Rough figures, taken from calculations and perturbed at random.

For reference, the approximate r2SCAN rigid work of separation for the Sr3Nb/ZrO2 interface (remark: a learned potential made the glass) is about 3.64 J/m2.
Q: What is the approximate HSE06 binding energy (energy released on pairing) for neutral pair from neutral constituents for the Zn-Hf pair (Zn_Ga–Hf_In) in InGaZnO4 (indium gallium zinc oxide) (P2/m, atomically ordered alloy)? A: 2.35 eV.
If approximate r2SCAN is used for the vacancy-W pair (V_O–W_Hf) in baddeleyite-type hafnium(IV) oxide, the resulting minimum energy found with respect to the nearest pair for charge +4 and defect–defect distance 4.28 Å is -0.1 eV.
The table lists the approximate r2SCAN+rVV10 with HSE06 band edges valence band offset Ev(ZrS2) − Ev(MoSTe) for MoSTe on ZrS2 (remark: unreliable, as it has next to no gap; this method failed a lab check: barrier for holes) as about -1.64 eV.
Approximate HSE06 migration barrier for 3D diffusion for diffusion of interstitial N in Si (elemental silicon) (-1 charge state): about 0.3 eV.
For the Ti-N pair (Ti_Si–N_C) in 4H-carborundum, the minimum energy found with respect to the nearest pair for charge +1 and defect–defect distance 3.61 Å expected from approximate r2SCAN is 0.2 eV.
Property: conduction band offset Ec(Al0.75Ga0.25As) − Ec(In0.5625Ga0.4375P); system: InxGa1−xP (x = 0.5625)/AlxGa1−xAs (x = 0.75) grown on GaAs(001); approximate HSE06+SOC value: about 0.1 eV.
Q: What is the approximate r2SCAN segregation energy E_seg from the AlAs interior for Cu as an interstitial at the interface of AlAs on GaAs(001) (0.78×10¹⁴ per cm²)? A: about -0.02 eV.
